Surrogate-model predictions

P63/mmc SrAgP(10-10) on R-3m KLaS2(10-14) by surrogate r²SCAN+rVV10 → ideal work of separation (W_sep) 0.67 J/m²
R-3m RbTbS2(10-14) on R-3m KPrS2(10-14) by surrogate r²SCAN+rVV10 → ideal work of separation (W_sep) 1.05 J/m²